{"formula": "CsTiF8", "sg": "P4/nmm", "xc": "ML-r²SCAN", "average electron effective mass [mₑ]": 13.9}